Properties predicted by machine learning for known or invented materials (not first-principles results):

Mg2MoS4 (space group I-42m, #121), temperature: 300 by ML-r2SCAN+rVV10 -> mean κ_lat at room temperature with no phonon–isotope scattering (r2SCAN phonon BTE) 6 W/m-K